Properties predicted by machine learning for real and hypothetical materials (not calculations).

ML-r2SCAN+rVV10 run on amorphous zirconium hafnium aluminum oxide (Hf/(Zr+Hf+Al) = 0.32, Al/(Zr+Hf+Al) = 0.06) (remark: a learned potential made the glass) finished: average cation coordination = 6.4
ML-r2SCAN+U+rVV10 run on TlNi₂SiO₇V in P3̄ finished: min(E_non-FM) − EFM = -4 meV per magnetic atom